Neural-network predictions

ML-r2SCAN+rVV10 predicts that amorphous Ge5Se36Te59 (remark: a learned potential made the glass) has a mass density (ρ) of 5.25 g/cm^3.